According to ML-HSE06+SOC, the In0.1875Al0.8125As0.8125P0.1875/AlxGa1−xAs (x = 0.1875) heterojunction, coherently strained to (110)-oriented GaAs (remark: this method failed a lab check) has a band offset VBM(In0.1875Al0.8125As0.8125P0.1875) − VBM(Al0.1875Ga0.8125As) of -0.37 eV. According to ML-HSE06+SOC, the In0.4375Al0.5625As0.8125P0.1875/In0.625Al0.375P0.6875Sb0.3125 heterojunction, coherently strained to (001)-oriented InP (remark: this method failed a lab check) has a band offset VBM(In0.4375Al0.5625As0.8125P0.1875) − VBM(In0.625Al0.375P0.6875Sb0.3125) of -0.37 eV.